Approximate values from a learned model for materials that may not exist (not calculations):

When a F vacancy in Cl$_{7}$F$_{6}$LaSb$_{2}$ (P3m1) is calculated with ML-DD-RSH-CAM (remark: further charges may be stable), the transition level above valence band (0/-1) is 4.69 eV.
When Co incorporated on the Mg sublattice in zinc-blende magnesium telluride is calculated with ML-hybrid DFT (HSE06) (remark: further charges may be stable), the transition level above valence band (0/-1) is 2.31 eV.
When Si incorporated on the P sublattice in Ag$_{2}$P$_{3}$ (C2/m) is calculated with ML-r2SCAN with HSE06 band edges (remark: further charges may be stable), the transition level above valence band (0/-1) is 0.02 eV.
We ran ML-r2SCAN with HSE06 band edges on Au incorporated on the Sc sublattice in ScAsO$_{4}$ (scandium orthoarsenate) (P2/c) (remark: further charges may be stable) and found that its transition level above valence band (0/-1) is 3.01 eV.
When C incorporated on the P sublattice in BaMg$_{2}$P$_{2}$ (P$\bar{3}$m1) is calculated with ML-hybrid DFT (HSE06) (remark: further charges may be stable), the transition level above valence band (0/-1) is 0.77 eV.
We ran ML-r2SCAN+rVV10 with HSE06 band edges on a Cd-on-Te antisite in ordered Mg$_{0.2}$Cd$_{0.8}$Te (I$\bar{4}$m2) (remark: further charges may be stable) and found that its transition level above valence band (0/-1) is 1.69 eV.
When Ta incorporated on the W sublattice in WO$_{3}$ (tungstia) (P2$_{1}$/m) is calculated with ML-r2SCAN+rVV10 with HSE06 band edges (remark: further charges may be stable), the transition level above valence band (0/-1) is 1.13 eV.
We ran ML-hybrid DFT (HSE06) on an Ag vacancy in Ag$_{3}$Li$_{3}$P$_{2}$S$_{8}$ (P1) (remark: further charges may be stable) and found that its transition level above valence band (0/-1) is 0.33 eV.